Output of a DFT surrogate for real and hypothetical materials (not calculations).

We ran ML-r2SCAN meta-GGA on calcium scandium oxynitride glass (Ca0.8Sc0.2O0.472N0.419) (remark: a learned potential made the glass) and found that its static dielectric constant is 16.4.

We ran ML-r2SCAN meta-GGA on Hf0.74Zr0.15Ta0.11O2.06 glass (remark: a learned potential made the glass) and found that its static dielectric constant is 20.1.

We ran ML-r2SCAN meta-GGA on silicon-nitrogen glass (59 at.% Si and 41 at.% N, ρ = 2.382 g/cm³) (remark: a learned potential made the glass) and found that its static dielectric constant is 10.9.

When Ta0.74Si0.18Sn0.08O2.37 glass is calculated with ML-r2SCAN meta-GGA (remark: a learned potential made the glass), the static dielectric constant is 14.2.

We ran ML-r2SCAN meta-GGA on silicon lanthanum oxynitride glass (Si0.81La0.19O0.455N0.967) (remark: a learned potential made the glass) and found that its static dielectric constant is 11.6.

When Mg0.39Sb0.26Se0.21Si0.14 glass is calculated with ML-r2SCAN meta-GGA (remark: a learned potential made the glass), the static dielectric constant is 16.0.

When Se0.43Ge0.37Si0.2 glass is calculated with ML-r2SCAN meta-GGA (remark: a learned potential made the glass), the static dielectric constant is 14.1.

We ran ML-r2SCAN meta-GGA on Al0.88Mg0.09K0.03Ox glass (remark: a learned potential made the glass) and found that its static dielectric constant is 8.4.

We ran ML-r2SCAN meta-GGA on Hf0.91Pb0.09Ox glass (remark: a learned potential made the glass) and found that its static dielectric constant is 19.7.

When amorphous B43Al35Co22 oxide is calculated with ML-r2SCAN meta-GGA (remark: a learned potential made the glass), the static dielectric constant is 6.79.

When Si0.72Zn0.28O1.72 glass is calculated with ML-r2SCAN meta-GGA (remark: a learned potential made the glass), the static dielectric constant is 5.40.

We ran ML-r2SCAN meta-GGA on Zn0.74Ga0.18Sn0.08O1.17 glass (remark: a learned potential made the glass) and found that its static dielectric constant is 12.8.

When Hf0.91Sc0.09Ox glass is calculated with ML-r2SCAN meta-GGA (remark: a learned potential made the glass), the static dielectric constant is 19.3.

When amorphous Sc52Sr31La17 oxynitride with 39% N is calculated with ML-r2SCAN meta-GGA (remark: a learned potential made the glass), the static dielectric constant is 20.5.

When amorphous Hf78Ni22 oxynitride with 11% N is calculated with ML-r2SCAN meta-GGA (remark: a learned potential made the glass), the static dielectric constant is 19.9.

When Te0.52Ge0.25Sb0.23 glass is calculated with ML-r2SCAN meta-GGA (remark: a learned potential made the glass), the static dielectric constant is 41.0.

We ran ML-r2SCAN meta-GGA on Se0.46Sc0.32Si0.22 glass (remark: a learned potential made the glass) and found that its static dielectric constant is 15.9.

When amorphous B18Se72S10 is calculated with ML-r2SCAN meta-GGA (remark: a learned potential made the glass), the static dielectric constant is 7.35.

When Pb0.91Ti0.09Ox glass is calculated with ML-r2SCAN meta-GGA (remark: a learned potential made the glass), the static dielectric constant is 19.9.

We ran ML-r2SCAN meta-GGA on In0.68Si0.32O1.66 glass (remark: a learned potential made the glass) and found that its static dielectric constant is 11.9.

When amorphous Ge49Ga41Sn10 oxide is calculated with ML-r2SCAN meta-GGA (remark: a learned potential made the glass), the static dielectric constant is 9.5.

We ran ML-r2SCAN meta-GGA on amorphous La85Lu15 oxynitride with 50% N (remark: a learned potential made the glass) and found that its static dielectric constant is 26.8.

We ran ML-r2SCAN meta-GGA on Sn0.48In0.26Si0.2Ga0.06O1.84 glass (remark: a learned potential made the glass) and found that its static dielectric constant is 12.5.

We ran ML-r2SCAN meta-GGA on Se0.47Ge0.4La0.13 glass (remark: a learned potential made the glass) and found that its static dielectric constant is 23.3.

We ran ML-r2SCAN meta-GGA on As0.45Se0.25Sb0.17In0.13 glass (remark: a learned potential made the glass) and found that its static dielectric constant is 25.6.

When Ti0.57La0.43O1.78 glass is calculated with ML-r2SCAN meta-GGA (remark: a learned potential made the glass), the static dielectric constant is 25.6.

When ScLuLaOx glass (Sc:Lu:La = 62:26:12) is calculated with ML-r2SCAN meta-GGA (remark: a learned potential made the glass), the static dielectric constant is 19.5.

We ran ML-r2SCAN meta-GGA on amorphous Al54Mo46 oxide (remark: a learned potential made the glass) and found that its static dielectric constant is 9.6.

We ran ML-r2SCAN meta-GGA on Sn0.48Zn0.41Ga0.06Si0.05O1.56 glass (remark: a learned potential made the glass) and found that its static dielectric constant is 13.8.

When Te0.47Se0.29Zr0.24 glass is calculated with ML-r2SCAN meta-GGA (remark: a learned potential made the glass), the static dielectric constant is 23.2.

When Si0.5Mg0.25P0.25O1.88 glass is calculated with ML-r2SCAN meta-GGA (remark: a learned potential made the glass), the static dielectric constant is 5.01.

We ran ML-r2SCAN meta-GGA on Ca0.7Ga0.25Si0.05O1.18 glass (remark: a learned potential made the glass) and found that its static dielectric constant is 12.6.